# Output of a DFT surrogate for real and hypothetical materials (not simulated directly)

| Formula | Functional | Remark | Energy of formation [eV atom⁻¹] |
|---|---|---|---|
| amorphous Hf61Y39 oxynitride with 55% N | ML-r2SCAN+rVV10 | a learned potential made the glass | -2.63 |
| non-crystalline Zn0.36In0.24Ga0.24Al0.16O1.32 | ML-r2SCAN+rVV10 | a learned potential made the glass | -2.00 |
| non-crystalline In0.22As0.41Te0.14S0.23 | ML-r2SCAN+rVV10 | a learned potential made the glass | -0.19 |
| a-Fe0.75Mo0.08B0.17 | ML-r2SCAN | a learned potential made the glass | 0.09 |
| amorphous La41B30P22Ba7 oxide | ML-r2SCAN+rVV10 | a learned potential made the glass | -3.19 |
| non-crystalline La0.29As0.19Sb0.28Se0.24 | ML-r2SCAN+rVV10 | a learned potential made the glass | -1.01 |
| non-crystalline Hf0.59Nb0.28Ge0.13O2.14 | ML-r2SCAN+rVV10 | a learned potential made the glass | -3.20 |
| non-crystalline Hf0.8Sc0.2O1.9 | ML-r2SCAN+rVV10 | a learned potential made the glass | -3.76 |
| non-crystalline Zr0.61Sc0.33Si0.06O1.835 | ML-r2SCAN+rVV10 | a learned potential made the glass | -3.67 |
| a-Al0.54Y0.2B0.26 | ML-r2SCAN | a learned potential made the glass | -0.19 |
| non-crystalline La0.28As0.42Te0.3 | ML-r2SCAN+rVV10 | a learned potential made the glass | -0.83 |
| a-Co0.46Ni0.44Ti0.1 | ML-r2SCAN | a learned potential made the glass | -0.01 |
| non-crystalline Al0.69Zr0.14Sn0.13Ge0.04O1.655 | ML-r2SCAN+rVV10 | a learned potential made the glass | -2.98 |
| a-Hf0.76Al0.24 | ML-r2SCAN | a learned potential made the glass | -0.08 |
| non-crystalline Ge0.08Sb0.08S0.84 | ML-r2SCAN+rVV10 | a learned potential made the glass | -0.04 |
| non-crystalline In0.53Al0.47O1.5 | ML-r2SCAN+rVV10 | a learned potential made the glass | -2.44 |
| non-crystalline In0.05Ge0.43Te0.52 | ML-r2SCAN+rVV10 | a learned potential made the glass | 0.02 |
| non-crystalline Si0.58Mg0.18Al0.15Y0.09O1.7 | ML-r2SCAN+rVV10 | a learned potential made the glass | -3.09 |
| non-crystalline Mo0.72Co0.15Nb0.07S0.06 | ML-r2SCAN | a learned potential made the glass | 0.18 |
| non-crystalline In0.88Sn0.07Sr0.05O1.51 | ML-r2SCAN+rVV10 | a learned potential made the glass | -1.83 |
| non-crystalline Ge–Se–S (10 at.% Ge, 40 at.% Se and 50 at.% S) | ML-r2SCAN+rVV10 | a learned potential made the glass | 0.01 |
| non-crystalline Si0.68Ge0.18Al0.14O1.93 | ML-r2SCAN+rVV10 | a learned potential made the glass | -2.75 |
| amorphous N46B45Te9 oxynitride with 45% N | ML-r2SCAN+rVV10 | a learned potential made the glass | -1.14 |
| a-Fe0.59Co0.34Zr0.07 | ML-r2SCAN | a learned potential made the glass | 0.04 |
| a-Fe0.44W0.25Ta0.03P0.28 | ML-r2SCAN | a learned potential made the glass | -0.07 |
| non-crystalline Zr0.4Al0.26Si0.21Hf0.13O1.87 | ML-r2SCAN+rVV10 | a learned potential made the glass | -3.40 |
| non-crystalline Ag0.18Mg0.11Te0.41S0.3 | ML-r2SCAN+rVV10 | a learned potential made the glass | -0.18 |
| non-crystalline hafnium lutetium oxynitride (Lu/(Hf+Lu) = 0.19, N/(N+O) = 0.31) | ML-r2SCAN+rVV10 | a learned potential made the glass | -3.09 |
| a-Ni0.91Sn0.09 | ML-r2SCAN | a learned potential made the glass | 0.09 |
| non-crystalline Si0.64As0.36 | ML-r2SCAN+rVV10 | a learned potential made the glass | 0.07 |
| non-crystalline Ge0.42P0.05Te0.53 | ML-r2SCAN+rVV10 | a learned potential made the glass | 0.08 |
| non-crystalline Si0.7Al0.22Hf0.08O1.89 | ML-r2SCAN+rVV10 | a learned potential made the glass | -3.04 |